Surrogate-model predictions

Crystal, Functional, Work of separation [J/m²]
tetragonal V3S(101) covered by cubic Th(111), ML-estimated r2SCAN+rVV10, 2.84
rhombohedral Ca2PI(0001) covered by hexagonal WSe2(0001), ML-estimated r2SCAN+rVV10, 0.17